Machine-learning estimates, not calculations

Calculations on hexagonal NiSb (10-10) grown on hexagonal Mg (0001) with ML-estimated r2SCAN+rVV10 yield a work of separation of 1.36 J/m².
With ML-estimated r2SCAN+rVV10, we obtain for hexagonal Zn (10-10) grown on rhombohedral In6WO12 (0001) (remark: this method failed a lab check: work of separation) a work of separation of 0.75 J/m².
Calculations on tetragonal Pd4S (100) grown on hexagonal Ru (0001) with ML-estimated r2SCAN+rVV10 yield a work of separation of 3.83 J/m².
With ML-estimated r2SCAN+rVV10, we obtain for P63/mmc Ru2B3(10-11) on Fm-3m Mg2Ge(110) (remark: this method failed a lab check: work of separation) a work of separation of 2.52 J/m².
Calculations on tetragonal Ti2N (110) grown on monoclinic V2O5 (001) with ML-estimated r2SCAN+rVV10 (remark: this method failed a lab check: work of separation) yield a work of separation of 5.18 J/m².
Calculations on cubic TmTl (111) grown on hexagonal C (0001) with ML-estimated r2SCAN+rVV10 yield a work of separation of 1.05 J/m².
Calculations on orthorhombic Nb2C (100) grown on hexagonal Ru (0001) with ML-estimated r2SCAN+rVV10 yield a work of separation of 3.93 J/m².
Calculations on hexagonal Pt2B (0001) grown on tetragonal Hf2Ge (101) with ML-estimated r2SCAN+rVV10 yield a work of separation of 3.97 J/m².
With ML-estimated r2SCAN+rVV10, we obtain for I4/m Zr5Te4(100) on P4/mmm MnIr(112) a work of separation of 2.18 J/m².
With ML-estimated r2SCAN+rVV10, we obtain for P4/nmm ZrS(001) on Cmcm AgCuS(010) (remark: this method failed a lab check: work of separation) a work of separation of 0.78 J/m².
Calculations on cubic Pb (110) grown on cubic MgPd (100) with ML-estimated r2SCAN+rVV10 yield a work of separation of 2.27 J/m².
With ML-estimated r2SCAN+rVV10, we obtain for Pnma NiSi(111) on Im-3m V(110) a work of separation of 5.06 J/m².
With ML-estimated r2SCAN+rVV10, we obtain for hexagonal Zr (10-10) grown on tetragonal CaWO4 (101) (remark: this method failed a lab check: work of separation) a work of separation of 1.5 J/m².
With ML-estimated r2SCAN+rVV10, we obtain for Fm-3m YP(100) on Fm-3m Al(100) a work of separation of 1.13 J/m².
Calculations on cubic TiW (111) [bcc (111)] grown on rhombohedral KHoS2 (10-14) with ML-estimated r2SCAN+rVV10 (remark: this method failed a lab check: work of separation) yield a work of separation of 1.81 J/m².
Calculations on cubic HfW2 (100) grown on cubic HfRu (100) with ML-estimated r2SCAN+rVV10 yield a work of separation of 5.45 J/m².